Learned estimates of DFT results for materials that may not exist (not simulated directly):

[ML-r2SCAN] Ta₅Sb₄ (space group Amm2, No. 38): room-temperature resistivity = 84 μΩ·cm